# A fitted model's guesses for known or invented materials (not calculations)

We ran ML-r2SCAN on 55SiO2–26.5BaO–12.7MgO–5.8Al2O3 glass (mol%) (remark: a learned potential made the glass) and found that its static dielectric constant is 8.2.